Predictions of a model fitted to DFT for materials that may not exist.

Crystal  Symmetry  Case  Theory  Remark  Acceptor ionization energy (0/−1) [eV]
Zn3Hg6Sb2As4  P1  Li on Hg's site  ML-HSE  further charges may be stable  0.00
Ca₃SeTe₂  #164  Li_Ca  ML-r²SCAN with HSE06 band edges  further charges may be stable  0.17
ordered Hf₀.₅Zr₀.₅O₂  #2  N_O  ML-r²SCAN with HSE06 band edges  further charges may be stable  2.07
scandium niobate  #30  Mg_Sc  ML-HSE  further charges may be stable  0.89
titanium dioxide  #14  Al_Ti  ML-DD-RSH-CAM  further charges may be stable  1.05
Sr₂Sn  #62  Li_Sr  ML-DD-RSH-CAM  further charges may be stable  0.00
silver indium selenide  #198  N_Se  ML-HSE  further charges may be stable  0.14
Zn₃Se₂S  #9  N_S  ML-r²SCAN with HSE06 band edges  further charges may be stable  0.09
chalcopyrite BeGeAs₂  -  O_As  ML-HSE  further charges may be stable  0.56
Rb₂Si₂  #189  Pd_Si  ML-HSE  further charges may be stable  1.25
SrSeSN₂  #1  Nb_Se  ML-r²SCAN with HSE06 band edges  further charges may be stable  2.13
RaVBi₅O₁₁  #176  N_O  ML-r²SCAN with HSE06 band edges  further charges may be stable  1.03
zinc silicon arsenide  #122  Li_Zn  ML-DD-RSH-CAM  further charges may be stable  0.02
yttrium disilicate  #12  N_O  ML-r²SCAN with HSE06 band edges  further charges may be stable  2.84
Ca₃Al₃NbSi₂O₁₄  #150  Ti_Nb  ML-DD-RSH-CAM  further charges may be stable  2.55
ordered Sn₀.₁Ge₀.₁Si₀.₈  #8  Al_Si  ML-r²SCAN with HSE06 band edges  further charges may be stable  0.03